crystal; space group; method; hole effective mass [m_0]
sodium ozonide; #44; ML-DFT-r2SCAN; 8.2